Estimated by a model fitted to DFT

## hexagonal Cr₂AlC(0001)/tetragonal Bi₂O₂Se(103) junction
estimated r2SCAN+rVV10 results
remark: this method failed a lab check: work of separation
work per unit area to separate the interface into two free surfaces: 2.6 J/m^2

## CuPd(110) on top of TiSi-terminated Ti₅Si₃(0001) (Mn5Si3 type)
estimated r2SCAN+rVV10 results
remark: this method has passed no lab check, and failed one on pairs that react
reversible work per unit area to separate the interface into two free surfaces: 3.79 J/m^2

## orthorhombic Nb₅B₆(010)/cubic Cs₂PtCl₆(100) junction
estimated r2SCAN+rVV10 results
remark: this method failed a lab check: work of separation
work per unit area to separate the interface into two free surfaces: 0.59 J/m^2

## Fd-3m PrMg2(111) on Fd-3m HfW2(110)
estimated r2SCAN+rVV10 results
work per unit area to separate the interface into two free surfaces: 3.26 J/m^2

## orthorhombic PbCl₂(001)/rock-salt LiF(100) junction
estimated r2SCAN+rVV10 results
work per unit area to separate the interface into two free surfaces: 0.26 J/m^2

## C2/m TaAs2(20-1) on P-6m2 NbN(10-11)
estimated r2SCAN+rVV10 results
work per unit area to separate the interface into two free surfaces: 3.36 J/m^2

## trigonal HfTe₂(0001)/tetragonal Nb₃Si₂(100) junction
estimated r2SCAN+rVV10 results
work per unit area to separate the interface into two free surfaces: 1.54 J/m^2

## tetragonal MoO₂(100)/tetragonal Li₂CN₂(101) junction
estimated r2SCAN+rVV10 results
remark: this method failed a lab check: work of separation
work per unit area to separate the interface into two free surfaces: 0.6 J/m^2

## cubic Fe₃O₄(100)/L21 Co₂FeAl(110) junction
estimated r2SCAN+rVV10 results
work per unit area to separate the interface into two free surfaces: 2.4 J/m^2

## Pm-3m CoGa(111) on Pnma ZrGe(010)
estimated r2SCAN+rVV10 results
work per unit area to separate the interface into two free surfaces: 3.72 J/m^2

## Cmcm ZrSi(010) on P-62m TaN(10-10)
estimated r2SCAN+rVV10 results
work per unit area to separate the interface into two free surfaces: 3.27 J/m^2

## tetragonal CoPt(001)/cubic SrMnO₃(111) junction
estimated r2SCAN+rVV10 results
remark: this method failed a lab check: work of separation
work per unit area to separate the interface into two free surfaces: 2.62 J/m^2

## cubic Ir(111)/C15 YPt₂(111) junction
estimated r2SCAN+rVV10 results
work per unit area to separate the interface into two free surfaces: 4.37 J/m^2

## hexagonal Zn(0001)/monoclinic HfO₂(101̄) junction
estimated r2SCAN+rVV10 results
remark: this method failed a lab check: work of separation
work per unit area to separate the interface into two free surfaces: 0.79 J/m^2

## Pm-3m TbMg(100) on I41/a SrWO4(001)
estimated r2SCAN+rVV10 results
remark: this method failed a lab check: work of separation
work per unit area to separate the interface into two free surfaces: 2.49 J/m^2

## C2/m Ni3Sn4(001) on P4/mmm MnPd(001)
estimated r2SCAN+rVV10 results
work per unit area to separate the interface into two free surfaces: 3.53 J/m^2

## I4/mmm Gd2BiO2(001) on F-43m CdSe(100)
estimated r2SCAN+rVV10 results
remark: this method failed a lab check: work of separation
work per unit area to separate the interface into two free surfaces: 1.86 J/m^2

## cubic V₃Ge(110)/β-Ag₂MoO₄(110) junction
estimated r2SCAN+rVV10 results
remark: this method failed a lab check: work of separation
work per unit area to separate the interface into two free surfaces: 3.63 J/m^2

## monoclinic HfSe₃(101̄)/trigonal SrSb₂O₆(101̄1) junction
estimated r2SCAN+rVV10 results
work per unit area to separate the interface into two free surfaces: 0.55 J/m^2

## Fd-3m LiGa(111) on P6/mmm MgB2(10-11)
estimated r2SCAN+rVV10 results
work per unit area to separate the interface into two free surfaces: 1.37 J/m^2

## fcc Ag(100)/tetragonal NbAs(103) junction
estimated r2SCAN+rVV10 results
work per unit area to separate the interface into two free surfaces: 1.7 J/m^2

## P6/mmm YB2(10-10) on Pm-3m MgAu(110)
estimated r2SCAN+rVV10 results
work per unit area to separate the interface into two free surfaces: 3.06 J/m^2

## P4/mcc NbTe4(100) on Im-3m W(100)
estimated r2SCAN+rVV10 results
work per unit area to separate the interface into two free surfaces: 2.68 J/m^2

## P63/mmc Lu(10-11) on P6/mmm TiB2(10-11)
estimated r2SCAN+rVV10 results
work per unit area to separate the interface into two free surfaces: 3.41 J/m^2